Estimates, from a fitted model

For each compound: ML-estimated band gap [electronvolts]; ML-estimated thermal conductivity [W m⁻¹ K⁻¹]; ML-estimated formation energy [eV/atom]; ML-estimated incompressibility [GPa]; ML-estimated shear modulus G [GPa]
Nd3GeS6Cl: 2.7, 0.97, -1.89, 58, 28.4
CsAu0.97In0.03I3: 1.1, 0.472, -0.77, 13.6, 6.1
Pb0.06Ge0.94O: 2.3, 2.36, -1.37, 44.0, 28.0
MgAgAsS3: 2.2, 0.64, -0.64, 40.8, 18.7
GeS0.47Te0.53: 0.8, 0.97, -0.23, 38.7, 15.2
KGe2N3 (Cmc2_1): 3.3, 12.7, -0.39, 139, 83
La4FeSb2O10: 1.7, 1.58, -2.84, 95, 38.8
As0.08P0.92: 0.46, 8.6, -0.04, 26.3, 21.6
TiFe1.3In0.7O5: 1.9, 4.41, -2.34, 179, 73
Sm3BSe2.1S0.9O3: 2.3, 1.95, -2.82, 77, 33.9
Ge1.01In0.0098Al0.0002Ga0.01Te: 0.71, 1.75, -0.20, 36.5, 20.2
Mg0.03Sr2.97N0.92O0.06Sb: 1.1, 1.68, -1.14, 52, 39.5
Ni2ReSr4H5N8: 1.6, 2.38, -0.62, 67, 35.2
Be0.14Ba0.86O: 4.1, 1.20, -2.88, 78, 34.1
CuIn0.72Ga0.28S2: 1.7, 3.32, -0.64, 73, 28.3
Sn0.21Ca0.79Se: 1.9, 1.55, -1.81, 52, 31.6
CsGe2P3 (Cmc2_1): 1.4, 3.92, -0.31, 30.8, 19.1
rhenium(IV) bromide: 1.3, 1.33, -0.47, 13.4, 7.8
WO2.85N0.15: 2.7, 3.74, -2.05, 111, 56
Ga2Cd5Y2Te3Se8: 1.8, 0.79, -0.97, 41.0, 17.8
HgSnSe2 (I-42d): 0.8, 0.70, -0.32, 29.8, 13.9
CsLiS: 3.7, 1.17, -1.42, 23.0, 14.5
BeCu2Sn0.95Ge0.05Te4: 0.8, 3.54, -0.25, 53, 24.7
Cu1.98Ag0.02Se: 1.2, 1.51, -0.20, 83, 12.8
Cs2K3Gd3Au2Se15: 1.5, 0.52, -1.14, 24.8, 13.0
MgGe0.95Si0.05O3: 5.8, 7.9, -2.55, 184, 106
O3PrRb2: 3.5, 1.56, -2.45, 52, 21.8
P0.6Sb0.4: 0.59, 5.4, -0.03, 38.8, 26.0
Cr5LiSe8: 0.78, 1.97, -0.78, 67, 30.6
Zr3Ba6Ge2S16: 2.1, 0.77, -1.87, 51, 26.5
EuAsSe3: 1.1, 1.02, -1.04, 41.9, 19.0
CoMo0.62S1.38N2O2: 2.1, 3.65, -0.52, 30.2, 15.8